Surrogate-model predictions:

[ML-r2SCAN+rVV10 with HSE06 band edges] orthorhombic As1 Ba1 Cd1 P1 Sr1 [Cmc21], Ba monovacancy (V_{Ba}) (remark: further charges may be stable): E(0/−1) - E_VBM = 0.1 eV
[ML-hybrid DFT (HSE06)] rhombohedral Cr9 In3 Mg4 S24 Zn2 [R-3m], substitutional Sn on the In site (Sn_{In}) (remark: further charges may be stable): E(0/−1) - E_VBM = 1.8 eV
[ML-hybrid DFT (HSE06)] tetragonal Al2 S2 Te1 [I41md], S monovacancy (V_{S}) (remark: further charges may be stable): E(0/−1) - E_VBM = 2.7 eV
[ML-hybrid DFT (HSE06)] rhombohedral Na1 Nd1 S2 [R-3m], substitutional Ni on the Na site (Ni_{Na}) (remark: further charges may be stable; 4f levels left out): E(0/−1) - E_VBM = 2.6 eV
[ML-hybrid DFT (HSE06)] monoclinic Hf3 In1 N5 [P21/m], N monovacancy (V_{N}) (remark: further charges may be stable): E(0/−1) - E_VBM = 2.2 eV
[ML-r2SCAN+rVV10 with HSE06 band edges] orthorhombic S3 Sr1 [Aea2], substitutional Br on the S site (Br_{S}) (remark: further charges may be stable): E(0/−1) - E_VBM = 0.3 eV
[ML-r2SCAN with HSE06 band edges] cubic As1 Ga4 P3 [P-43m], substitutional C on the P site (C_{P}) (remark: further charges may be stable): E(0/−1) - E_VBM = 0.0 eV
[ML-r2SCAN with HSE06 band edges] triclinic Cd1 N3 O1 Sc3 [P1], Sc monovacancy (V_{Sc}) (remark: further charges may be stable): E(0/−1) - E_VBM = 0.6 eV
[ML-hybrid DFT (HSE06)] tetragonal Ag1 Al1 S4 Zn2 [I-42m], substitutional Li on the Zn site (Li_{Zn}) (remark: further charges may be stable): E(0/−1) - E_VBM = 0.3 eV
[ML-r2SCAN with HSE06 band edges] monoclinic Al14 Mg11 O32 [C2], Mg-on-Al antisite (Mg_{Al}) (remark: further charges may be stable): E(0/−1) - E_VBM = 1.8 eV
[ML-hybrid DFT (HSE06)] Zn3InGaO6 [R3m], Li on Zn's site (remark: further charges may be stable): E(0/−1) - E_VBM = 0.5 eV
[ML-hybrid DFT (HSE06)] walstromite (BaCa2Si3O9), substitutional Li on the Ca site (Li_{Ca}) (remark: further charges may be stable): E(0/−1) - E_VBM = 0.9 eV